Surrogate-model predictions

[estimated HSE06] Si-I, (Li_i–N_i) defect complex: binding energy (positive if they attract) (Li_i(+1) + N_i(-1) → Li_i–N_i(0)) = 1.37 eV